Neural-network predictions for known or invented materials (not calculations).

With ML-DFT (LDA), we obtain for KSb2Cd3 (C2/m) a shear modulus of 14 GPa.

Calculations on NbS on c-BN(110) with ML-r²SCAN with HSE06 band edges (remark: this method failed a lab check) yield an electron barrier of 3.1 eV.

Calculations on InPt4Dy (P42_12) with ML-DFT-r2SCAN yield a bulk modulus of 177 GPa.

With ML-DFT-r2SCAN, we obtain for Na5K2B7O14 (Ama2) a predicted band gap of 4.8 eV.

With ML-DFT-HSE06, we obtain for amorphous Sb23As19Se58 (remark: a learned potential made the glass) a predicted gap without tail states of 1.9 eV.

Calculations on Cu2Fe9Ti3RaO19 (P1) with ML-r²SCAN+U, with HSE06's ε∞ yield a static permittivity of 21.

With ML-DFT-r2SCAN, we obtain for Au3Lu in contact with a-SiO2 (remark: a learned potential made the glass) a unrelaxed work of separation of 0.8 J/m².

With ML-r²SCAN+rVV10 with HSE06 band edges, we obtain for Rh(001)/YVO4(110) (zircon structure) an electron barrier of 0.7 eV.

Calculations on Tl(10-10)/monolayer SnS with ML-r²SCAN+rVV10 yield a unrelaxed work of separation of 0.5 J/m².

With ML-DFT-HSE06, we obtain for a Mo atom occupying a Se lattice site (Mo_{Se}) in ordered CaSe0.2S0.8 (C2/m) (remark: further charges may be stable) a transition level above valence band (0/-1) of 2.5 eV.

With ML-r²SCAN+rVV10 with HSE06 band edges, we obtain for monolayer GaS on Rh(110) (remark: this method failed a lab check) an electron barrier of 1.0 eV.

Calculations on ordered Ca2Si0.5Sn0.5S4 (Ama2) with ML-DFT-HSE06 yield an electronic permittivity of 4.9.

Calculations on the Si(100)/TiNi2Ga interface with ML-r²SCAN with HSE06 band edges (remark: this method failed a lab check) yield an electron barrier of 0.4 eV.

With ML-DFT-r2SCAN, we obtain for ErTcPdGe2 (Cm) an energy of formation of -0.7 eV per atom.

With ML-DFT-r2SCAN, we obtain for Ga4RuNi3 (P4/mmm) a bulk modulus of 189 GPa.

With ML-DFT-r2SCAN, we obtain for SbPd6Au (P4/mmm) a shear modulus of 41 GPa.

Calculations on EuXe3F18P2 (C2/m) with ML-DFT-HSE06 yield a predicted band gap of 1.6 eV.

Calculations on a-SiO2-TiO2-CaO (molar ratio 39:33:28) with ML-r²SCAN+rVV10 (remark: a learned potential made the glass) yield a density of 3.0 g/cm³.

Calculations on a-B0.43Si0.39La0.18O0.81N0.59 with ML-r²SCAN+rVV10 (remark: a learned potential made the glass) yield a formation energy of -2.2 eV/atom.

With ML-DFT-HSE06, we obtain for Se vacancy in Sb4(S2Se6)3 (P21/c) (remark: further charges may be stable) a transition level above valence band (0/-1) of 1.6 eV.

Calculations on the junction between BaHfxTi1−xO3 (x = 0.5) and BaHfxSn1−xO3 (x = 0.5), strained to SrZr0.5Hf0.5O3 (001) with an ML model of a dielectric-dependent hybrid + spin-orbit coupling (remark: this method failed a lab check) yield a hole barrier from the first layer into the second of 0.5 eV.

Calculations on Pd(001)/MgF2(110) (rutile structure) with ML-r²SCAN+rVV10 (remark: this method failed a lab check) yield a work of separation of 0.6 J/m².

With ML-HSE06 + spin-orbit coupling, we obtain for the junction between AlAs1−xSbx (x = 0.5) and AlSb, strained to InAs (110) (remark: this method failed a lab check) a hole barrier from the first layer into the second of -0.3 eV.

With ML-HSE06 + spin-orbit coupling, we obtain for the junction between Ge and Al0.6875Ga0.3125As0.5625P0.4375, strained to In0.1875Ga0.8125P (110) (remark: this method failed a lab check) a hole barrier from the first layer into the second of 1.4 eV.